Estimated by a model fitted to DFT

wurtzite AlN (P63mc), Se on N's site next to Zr on Al's site by ML-HSE06 (remark: shallow levels aren't counted) -> acceptor ionization energy (0/-) 5.41 eV
magnesium oxide, In_Mg–As_O center by ML-HSE06 -> association energy (positive if bound) for p-type limit, EF = Ev -1.9 eV
bixbyite In2O3 (Ia-3), P on In's site next to Si on In's site by estimated HSE06 -> association energy (positive if bound) for EF = Ev + Eg/2 0.5 eV
β-gallium oxide (C2/m, No. 12), Cr_i–Ge_Ga center by ML-predicted HSE06 -> association energy (positive if bound) for neutral pair from neutral constituents 0.11 eV